Estimates for ideal, clean interfaces

BaNb7O9(001) deposited on titanium dioxide (100) (P4_2/mnm) by ML-estimated r²SCAN+rVV10 (remark: this method failed a lab check: work of separation) → work of separation 1.3 J/m²
ThNi2(10-10) deposited on Zr2Se(100) by ML-estimated r²SCAN+rVV10 → work of separation 3.1 J/m²
tantalum(V) nitride (001) deposited on titanium dioxide (101) (I4_1/amd) by ML-estimated r²SCAN+rVV10 → work of separation 2 J/m²
YAg(111) deposited on thorium mononitride (100) by ML-estimated r²SCAN+rVV10 → work of separation 1.9 J/m²
HgIn(11-20) deposited on titanium dioxide (100) (P4_2/mnm) by ML-estimated r²SCAN+rVV10 (remark: this method failed a lab check: work of separation) → work of separation 0.7 J/m²
dimolybdenum carbide (101) deposited on cubic hafnium oxide (111) by ML-estimated r²SCAN+rVV10 (remark: this method failed a lab check: work of separation) → work of separation 1.7 J/m²
silver thioarsenate (010) deposited on radium fluoride (111) by ML-estimated r²SCAN+rVV10 → work of separation 1.2 J/m²
P63/mmc Co(10-10) on I4/mcm W2B(001) by ML-estimated r²SCAN+rVV10 → work of separation 5.5 J/m²